Machine-learning estimates, not calculations

estimated r2SCAN+rVV10 gives MgAl2Se4(0001) with a Pd4S(100) overlayer (remark: this method failed a lab check: work of separation) a work of separation W_sep of 0.81 J/m2.